ML-r2SCAN+rVV10 gives rhombohedral CrMnLiS3 [R3c, No. 161] (for T = 300 K) a volumetric heat capacity at constant volume of 2.29 MJ/(m³ K).

ML-r²SCAN gives hexagonal V2Ca3O3P4 [P6_3, No. 173] (for T = 300 K) a volumetric heat capacity at constant volume of 1.97 MJ/(m³ K).

ML-r2SCAN+rVV10 predicts that CsEuAsS3 [P21/c] (at 300 K) has a volumetric heat capacity at constant volume of 1.37 MJ/(m³ K).

ML-r2SCAN+U predicts that PdMnTeO6 [P-62m] (at 300 K) has a volumetric heat capacity at constant volume of 2.71 MJ/(m³ K).

ML-r2SCAN+rVV10 gives BaCdSe2 [R-3m] (at 300 K) a volumetric heat capacity at constant volume of 1.38 MJ/(m³ K).

ML-r²SCAN gives monoclinic Ga7TmN8 [Cm, No. 8] (for T = 300 K) a volumetric heat capacity at constant volume of 2.49 MJ/(m³ K).

ML-r2SCAN+rVV10 gives rhombohedral ordered SrHf1.75Zr0.25Pb2S7 [R3m, No. 160] (for T = 300 K) a volumetric heat capacity at constant volume of 1.56 MJ/(m³ K).

ML-r²SCAN predicts that orthorhombic ordered Hg0.5Cd0.5Se [Pna2_1, No. 33] (for T = 300 K) has a volumetric heat capacity at constant volume of 1.38 MJ/(m³ K).

ML-r2SCAN+U predicts that SrNiO2 [Cmcm] (at 300 K) has a volumetric heat capacity at constant volume of 2.42 MJ/(m³ K).

ML-r2SCAN+rVV10 gives orthorhombic VBa3As3O [Pnma, No. 62] (for T = 300 K) a volumetric heat capacity at constant volume of 1.29 MJ/(m³ K).

ML-r²SCAN gives Tm2S2(CN2) [P-3m1] (at 300 K) a volumetric heat capacity at constant volume of 1.79 MJ/(m³ K).

ML-r²SCAN gives Tb2EuCdCu2GeS8 [I-42m] (at 300 K) a volumetric heat capacity at constant volume of 1.84 MJ/(m³ K).

ML-r²SCAN gives cubic OsInSr2O6 [Fm-3m, No. 225] (for T = 300 K) a volumetric heat capacity at constant volume of 2.55 MJ/(m³ K).

ML-r²SCAN predicts that monoclinic Ga2MgGeO6 [P2_1/c, No. 14] (for T = 300 K) has a volumetric heat capacity at constant volume of 2.95 MJ/(m³ K).

ML-r2SCAN+rVV10 predicts that Ba5MgTe2S4 [F222] (at 300 K) has a volumetric heat capacity at constant volume of 1.18 MJ/(m³ K).

ML-r2SCAN+rVV10 gives rhombohedral H14Te13As8 [R-3, No. 148] (for T = 300 K) a volumetric heat capacity at constant volume of 1.36 MJ/(m³ K).

ML-r2SCAN+rVV10 gives triclinic Sn3Ra3Te3S16O5 [P-1, No. 2] (for T = 300 K) a volumetric heat capacity at constant volume of 1.47 MJ/(m³ K).

ML-r2SCAN+U predicts that orthorhombic CuCdF4 [Imma, No. 74] (for T = 300 K) has a volumetric heat capacity at constant volume of 2.78 MJ/(m³ K).

ML-r2SCAN+rVV10 gives MnAl2O3Se [P1] (at 300 K) a volumetric heat capacity at constant volume of 2.11 MJ/(m³ K).

ML-r²SCAN gives monoclinic YbKSiS4 [P2_1, No. 4] (for T = 300 K) a volumetric heat capacity at constant volume of 1.47 MJ/(m³ K).

ML-r2SCAN+U gives monoclinic CoSbO4 [C2/m, No. 12] (for T = 300 K) a volumetric heat capacity at constant volume of 2.51 MJ/(m³ K).

ML-r2SCAN+U gives trigonal WMnZn2O6 [P3m1, No. 156] (for T = 300 K) a volumetric heat capacity at constant volume of 2.88 MJ/(m³ K).

ML-r2SCAN+rVV10 predicts that hexagonal AmSi2O5 [P6_3/m, No. 176] (for T = 300 K) has a volumetric heat capacity at constant volume of 2.09 MJ/(m³ K).

ML-r2SCAN+rVV10 predicts that Sr3SbP [P21/c] (at 300 K) has a volumetric heat capacity at constant volume of 1.15 MJ/(m³ K).